Estimates, from a fitted model

ML-estimated band gap [eV]:
Sn₀.₇Al₀.₃O₂ (P4₂/mnm, tetragonal) = 4.27
Sb₂Be = 0.66
Ga₁.₂Sb₀.₈Te₀.₃ = 0.75
CaLa₁.₉₅Yb₀.₀₅Ti₃O₁₀ = 3.38
Tl₂CdSnSe₄ (I-42m, tetragonal) = 1.19
Cs2NbCuS4 = 2.73
Mg2InGaO5 = 4.18
Si₀.₀₁Ag₂Sn₀.₉₉HgSe₄ = 0.68